Estimates from a network trained on simulations for materials that may not exist (not simulated directly):

ordered Sr<sub>0.5</sub>Ca<sub>0.5</sub>Mg [P4/mmm]
functional: ML-r2SCAN meta-GGA
ħω_p,min: 4.75 eV

Mg<sub>14</sub>Zn<sub>2</sub>InGe<sub>16</sub>Ru<sub>7</sub> [Cmmm]
functional: ML-r2SCAN meta-GGA
ħω_p,min: 1.98 eV

Ba<sub>15</sub>Sr<sub>4</sub>Sn<sub>7</sub>BiAs<sub>3</sub> [P4/mmm]
functional: ML-r2SCAN meta-GGA
ħω_p,min: 0.31 eV

GaPd<sub>3</sub>B (gallium palladium boride) [Cc]
functional: ML-r2SCAN meta-GGA
ħω_p,min: 3.41 eV

RbY<sub>9</sub>Hf<sub>6</sub>Mg<sub>3</sub>Al<sub>29</sub> [Pm]
functional: ML-r2SCAN meta-GGA
ħω_p,min: 1.51 eV

ZrMnSb [P4/nmm]
functional: ML-r2SCAN meta-GGA
ħω_p,min: 1.64 eV

Li<sub>3</sub>Si (lithium silicide) [P6<sub>3</sub>/mmc]
functional: ML-r2SCAN meta-GGA
ħω_p,min: 2.18 eV

SrLa3Ni6Ge6Pt2Au2 [Immm]
functional: ML-r2SCAN meta-GGA
ħω_p,min: 2.44 eV

Sr-Ag-In compound Sr<sub>2</sub>AgIn<sub>5</sub> [Cmcm]
functional: ML-r2SCAN meta-GGA
ħω_p,min: 2.47 eV

Ti-Zn-Ni-Pd compound Ti<sub>8</sub>Zn<sub>14</sub>Ni<sub>13</sub>Pd [I4/mmm]
functional: ML-r2SCAN meta-GGA
ħω_p,min: 1.71 eV

Ag3Al [I41/acd]
functional: ML-r2SCAN meta-GGA
ħω_p,min: 6.52 eV

La3Ni2Rh4C6 [P-31m]
functional: ML-r2SCAN meta-GGA
ħω_p,min: 1.90 eV

Cr-Fe-Pd compound CrFePd<sub>4</sub> [P4/mmm]
functional: ML-r2SCAN meta-GGA
ħω_p,min: 2.83 eV

RuSn<sub>3</sub>Te<sub>6</sub> (ruthenium tin telluride) [P-1]
functional: ML-r2SCAN meta-GGA
ħω_p,min: 1.36 eV

Cu-Zn-Sn compound Cu<sub>2</sub>ZnSn [P2<sub>1</sub>/m]
functional: ML-r2SCAN meta-GGA
ħω_p,min: 6.31 eV

CaFe<sub>2</sub>AsN [Cmcm]
functional: ML-r2SCAN meta-GGA
ħω_p,min: 0.47 eV

Zr-Cu-Al compound ZrCu<sub>3</sub>Al<sub>2</sub> [P6/mmm]
functional: ML-r2SCAN meta-GGA
ħω_p,min: 4.01 eV

MgNb<sub>4</sub>Ge<sub>4</sub> (magnesium niobium germanide) [I4/m]
functional: ML-r2SCAN meta-GGA
ħω_p,min: 2.33 eV

YCd<sub>3</sub>Si<sub>8</sub> (yttrium cadmium silicide) [R3m]
functional: ML-r2SCAN meta-GGA
ħω_p,min: 1.86 eV

Nb<sub>8</sub>Rh<sub>2</sub>PdSb<sub>4</sub> (niobium rhodium palladium antimonide) [I-42m]
functional: ML-r2SCAN meta-GGA
ħω_p,min: 2.17 eV

Pd<sub>2</sub>TaF<sub>8</sub> (palladium tantalum fluoride) [P-1]
functional: ML-r2SCAN+rVV10
ħω_p,min: 0.04 eV

Y-Ag-Au-Ga compound Y<sub>2</sub>AgAu<sub>3</sub>Ga<sub>4</sub> [P-4m2]
functional: ML-r2SCAN meta-GGA
ħω_p,min: 5.07 eV

Ta-Mo-Pt compound Ta<sub>6</sub>MoPt [I4/mmm]
functional: ML-r2SCAN meta-GGA
ħω_p,min: 3.94 eV

Nb-Ti compound Nb<sub>3</sub>Ti [P4/mmm]
functional: ML-r2SCAN meta-GGA
ħω_p,min: 5.40 eV